Estimates from a network trained on simulations for possibly hypothetical materials (not simulated directly).

ML-DFT-r2SCAN predicts that largely disordered Cd on amorphous Al2O3 (remark: a learned potential made the glass) has a rigid work of separation of 0.56 J m⁻². ML-DFT-r2SCAN predicts that a Mn3Sr gate electrode on a-Al2O3 (remark: a learned potential made the glass) has a rigid work of separation of 1.99 J m⁻². ML-DFT-r2SCAN gives a largely disordered AlIr gate electrode on a-ZrO2, with 7 O/nm² at the interface (remark: a learned potential made the glass) a rigid work of separation of 4.11 J m⁻². ML-DFT-r2SCAN gives a crystalline Ag3Ni gate electrode on a-Al2O3 (remark: a learned potential made the glass) a rigid work of separation of 0.74 J m⁻². ML-DFT-r2SCAN gives crystalline TaZr on amorphous Al2O3 with 4.5 O/nm² between them (remark: a learned potential made the glass) a rigid work of separation of 2.69 J m⁻². ML-DFT-r2SCAN predicts that an Os3Ru gate electrode on a-HfO2, with 4.5 O/nm² at the interface (remark: a learned potential made the glass) has a rigid work of separation of 2.19 J m⁻². ML-DFT-r2SCAN predicts that a TaSi gate electrode on a-SiO2 (remark: a learned potential made the glass) has a rigid work of separation of 0.70 J m⁻². ML-DFT-r2SCAN gives a V3Al gate electrode on a-Al2O3 (remark: a learned potential made the glass) a rigid work of separation of 2.00 J m⁻². ML-DFT-r2SCAN gives a Cu3Mo gate electrode on a-HfO2 (remark: a learned potential made the glass) a rigid work of separation of 1.41 J m⁻². ML-DFT-r2SCAN gives crystalline In3Ir on amorphous HfSiO4 (remark: a learned potential made the glass) a rigid work of separation of 0.41 J m⁻². ML-DFT-r2SCAN predicts that a Si3Mn gate electrode on a-HfO2 (remark: a learned potential made the glass) has a rigid work of separation of 1.71 J m⁻². ML-DFT-r2SCAN predicts that a CaLa gate electrode on a-HfSiO4, with 4.5 O/nm² at the interface (remark: a learned potential made the glass) has a rigid work of separation of 2.66 J m⁻². ML-DFT-r2SCAN predicts that a crystalline Hf3Y gate electrode on a-HfO2, with 7 O/nm² at the interface (remark: a learned potential made the glass) has a rigid work of separation of 3.16 J m⁻². ML-DFT-r2SCAN gives a crystalline Zr3WN4 gate electrode on a-HfO2 (remark: a learned potential made the glass) a rigid work of separation of 1.77 J m⁻². ML-DFT-r2SCAN predicts that crystalline Ta3Cu on amorphous HfO2 (remark: a learned potential made the glass) has a rigid work of separation of 3.37 J m⁻². ML-DFT-r2SCAN predicts that a Sb3Y gate electrode on a-ZrO2, with 4.5 O/nm² at the interface (remark: a learned potential made the glass) has a rigid work of separation of 3.26 J m⁻². ML-DFT-r2SCAN predicts that Ni3Hf on amorphous SiO2 (remark: a learned potential made the glass) has a rigid work of separation of 1.20 J m⁻². ML-DFT-r2SCAN gives crystalline Ti3WC4 on amorphous SiO2 (remark: a learned potential made the glass) a rigid work of separation of 0.67 J m⁻². ML-DFT-r2SCAN predicts that a Be3Hf gate electrode on a-HfO2, with 7 O/nm² at the interface (remark: a learned potential made the glass) has a rigid work of separation of 3.20 J m⁻². ML-DFT-r2SCAN predicts that a Sb3Sc gate electrode on a-HfO2 (remark: a learned potential made the glass) has a rigid work of separation of 1.76 J m⁻². ML-DFT-r2SCAN predicts that an Y3Ga gate electrode on a-SiO2 (remark: a learned potential made the glass) has a rigid work of separation of 3.21 J m⁻². ML-DFT-r2SCAN predicts that a crystalline La gate electrode on a-ZrO2 (remark: a learned potential made the glass) has a rigid work of separation of 4.03 J m⁻². ML-DFT-r2SCAN predicts that a SrHf gate electrode on a-Al2O3 (remark: a learned potential made the glass) has a rigid work of separation of 2.48 J m⁻². ML-DFT-r2SCAN gives an Al3Au gate electrode on a-HfSiO4, with 7 O/nm² at the interface (remark: a learned potential made the glass) a rigid work of separation of 2.26 J m⁻².